# Output of a DFT surrogate for materials that may not exist (not calculations)

Calculations on the (150) surface of Ir4V3Te5 (Pca21) with an ML model of the study of adsorption in HSE06+D4 (starting from r2SCAN's structures) yield an adsorption energy of S by HSE06+D4 of -1.5 eV. Calculations on the (100) face of YCuGa3 (I-4m2) with an ML model of the study of adsorption in HSE06 (starting from r2SCAN's structures) yield an adsorption energy of H by HSE06 of -0.4 eV. Calculations on the (12-32) face of BeSiTe2 (R3m) with ML-RPBE yield an adsorption energy of O by RPBE of -0.8 eV. Calculations on the (102) face of AcDy2ScMo2O9 (P1) with ML-r2SCAN yield an adsorption energy of CO by r2SCAN of -1.7 eV. With ML-r2SCAN, we obtain for the (001) surface of ZnFe5Au3S4O25 (P-1) an adsorption energy of NH3 by r2SCAN of -1.6 eV. Calculations on the (112) face of Pd3Ga (Pmmn) with an ML model of the study of adsorption in HSE06+D4 (starting from r2SCAN's structures) yield an adsorption energy of S by HSE06+D4 of -1.3 eV. With ML-r2SCAN, we obtain for the (21-30) face of Sc8Sn4Se3S (P63/mmc) an adsorption energy of N by r2SCAN of -1.2 eV. Calculations on the (0001) face of Rh3Pt (P63/mmc) with ML-RPBE yield an adsorption energy of O by RPBE of 0.7 eV. With an ML model of the study of adsorption in HSE06 (starting from r2SCAN's structures), we obtain for the (110) surface of InSi2C2N (Pmn21) an adsorption energy of OH by HSE06 of -0.4 eV. With ML-r2SCAN, we obtain for the (11-20) surface of Pa6NiSb2 (P-62m) an adsorption energy of H by r2SCAN of -1.0 eV. Calculations on the (01-2) face of C6H4N2S3 (P-1) with ML-RPBE yield an adsorption energy of CH3 by RPBE of 1.2 eV. Calculations on the (100) face of Ti5Al2Si (I4/mmm) with ML-r2SCAN yield an adsorption energy of O by r2SCAN of -3.6 eV.